# Estimates from a network trained on simulations (not first-principles results)

ML-r2SCAN+rVV10 run on indium (101) coating on yttrium orthovanadate (100) (remark: this method failed a lab check) finished: ideal work of separation = 0.47 J m⁻²
ML-r²SCAN run on film of Zr3Cu4Si2 on aluminum antimonide (110) finished: specific interface energy γ_i = 0.80 J m⁻²
ML-r²SCAN run on amorphous Y0.67Si0.33O1.665 (remark: a learned potential made the glass) finished: E_form = -3.47 eV/atom
ML-r²SCAN run on Sc4PtCr3 (Pmm2) finished: predicted energy band gap = 0.00 eV
ML-GGA-PBEsol run on Ti18Zn4GeSb5 (Pm), (001) surface finished: WF = 3.76 eV
ML-HSE run on Ti7Ge8TaI8O48 (P1) finished: predicted energy band gap = 1.10 eV
ML-r²SCAN run on crystalline W3TaC4 on amorphous ZrO2 (remark: a learned potential made the glass; this method failed a lab check) finished: effective work function = 4.04 eV
ML-r2SCAN+rVV10 with HSE06 band edges run on cubic YPt3 (111)/monoclinic CaGa4O7 (110) (remark: this method failed a lab check) finished: Schottky barrier Φ_n = 0.94 eV